Rough figures, taken from calculations and perturbed at random

Crystal	Case	Theory	Remark	Result
wurtzite beryllium monoxide	Li–vacancy pair moving on the Be sublattice, charge state -3	approximate hybrid DFT (HSE06)	The guest and the vacancy have formal charges of one sign, so they may repel, and be kept together only by the definition	energy barrier for migration within the (0 0 1) plane 1.87 eV
fluorite-type calcium difluoride	migration of the P interstitial, charge state +5	approximate DFT (r2SCAN)	7 of the search's elastic bands or relaxations gave no result, which could hide a lower path; In r2SCAN a form with the displaced host atom further from the guest, or the host further rearranged, lies up to 0.1 eV below the lowest compact form; In r2SCAN the search met a form with two or more host atoms on other elements' sites, 2.6 eV under the path's top	E_mig for 3D diffusion 3.06 eV